Q: What does ML-DFT (r2SCAN) give for Mn3Fe8Co4Si9 (R3m)?
A: The ferromagnetic stabilization energy relative to the lowest competing magnetic order is 0 meV per magnetic atom.

Task: estimate the ML-DFT (r2SCAN) result for Cs2 F6 Sc1 Tl1 (Fm-3m).
Answer: VB1–VB2 splitting 1.813 eV

Q: What does ML-DFT (r2SCAN) give for Ga1 Pd6 Zr1 (P4/mmm)?
A: The reflectivity at 450 nm is 61.9 %.

Task: estimate the ML-DFT (r2SCAN) result for Rb2Ga2ZrO6 (C2/m).
Answer: energy separation between the two lowest conduction bands 1.54 eV